Approximate values from a learned model for possibly hypothetical materials (not first-principles results).

* orthorhombic La₃YO₆ in Cmc2₁, orthorhombic: ML-r2SCAN meta-GGA electronic permittivity by r2SCAN 4.1
* Hf₃Ca/ZrO₂ gate stack: ML-r2SCAN meta-GGA (remark: a learned potential made the glass; this method failed a lab check) effective work function 3.6 eV
* Co₇₅Ta₁₃P₁₂ amorphous alloy: ML-r2SCAN meta-GGA (remark: a learned potential made the glass) formation energy -0.1 eV/atom
* Sr4Zr4O11 in P1, Zr migration by the vacancy mechanism, charge: 2, path: the easiest: ML-r2SCAN on a learned potential's paths migration barrier 2.3 eV
* NiGeSi2 in P21/m, neutral Ge vacancy, Ge-rich: ML-r2SCAN meta-GGA defect formation energy 1.6 eV
* hexagonal Co₆RePt in P6₃/mmc, hexagonal: ML-r2SCAN meta-GGA resistivity at 300 K 29 μΩ cm
* monoclinic Y₁₅Zr₂Se₂₂ in C2/m, monoclinic: ML-r2SCAN meta-GGA shear modulus 35 GPa
* hexagonal CsAu₂Bi₂ in P6̄m2, hexagonal: ML-r2SCAN+rVV10 estimated band gap 0.0 eV